Estimates, from a fitted model

For each compound: ML-estimated highest optical phonon frequency [THz]; ML-estimated Debye temperature [K]; ML-estimated heat of formation [eV/atom]; ML-estimated volume per atom [Å³]
Zn2SnS4 = 11.0 280 -0.79 22.3
Cs2Lu2Cl6 = 7.47 170 -2.28 30.3
CsYTe2 = 4.79 170 -1.63 38.8
LaBiO3 = 17.6 260 -2.50 16.50
rhodium mononitride = 18.1 460 0.08 10.16
Ni2Mo3O7.95S0.05 = 24.2 430 -1.75 10.61
Li2PdCl4 = 12.0 240 -1.53 21.2
NaCa2ClO6 = 29.4 440 -1.81 12.82
Cu2C2 = 38.7 400 0.48 11.73
BaGeS3 = 13.5 230 -1.37 26.7
hexagonal InAlO3 (P63cm) = 22.4 600 -2.69 10.82
GdMoBrO4 = 26.1 270 -2.57 17.89
Na2Er(WO4)2 = 27.4 320 -2.61 14.05
Na6FeCl8 = 7.48 280 -1.90 22.8
S0.8Te0.2 = 12.8 180 -0.01 25.9
SmZn6P5 = 9.97 360 -0.59 18.84
In0.2Ga0.8P = 11.3 410 -0.48 21.3
SF2 = 23.6 180 -1.43 16.95
CsEu2Se3 = 4.75 170 -2.01 32.2
Eu8Sc16Ge30 = 8.53 300 -0.80 20.5
orthorhombic NbIrSe4 (Pmn21) = 8.92 210 -0.66 20.9
Si0.32Ge0.68 = 13.0 420 -0.03 21.7
tetragonal LiSn2F5 (P42/nbc) = 16.6 230 -2.52 16.27
Nb0.88Ti0.12S2 = 12.8 320 -1.22 19.12